Estimates for ideal, clean interfaces

1. HgIn (10-14) (R-3m)/ZrSi<sub>2</sub> (010) (Cmcm) junction: ML-predicted r2SCAN+rVV10 separation work 2.02 J/m^2
2. YCu<sub>5</sub> (10-10) (P6/mmm)/CdCN<sub>2</sub> (11-20) (R-3m) junction: ML-predicted r2SCAN+rVV10 (remark: this method failed a lab check: work of separation) separation work 1.83 J/m^2
3. Ti (0001) (P6<sub>3</sub>/mmc)/YbSi<sub>2</sub> (10-11) (P6/mmm) junction: ML-predicted r2SCAN+rVV10 separation work 3.32 J/m^2
4. CsAu (110) (Pm-3m)/Cu<sub>2</sub>CdGeTe<sub>4</sub> (110) (I-42m) junction: ML-predicted r2SCAN+rVV10 separation work 0.73 J/m^2